# ML estimates for materials that may not exist (not calculations)

Q: What does ML-r2SCAN with HSE06 band edges give for VRh3 on a 3C-SiC(110) substrate (remark: this method failed a lab check)?
A: The electron barrier is 0.75 eV.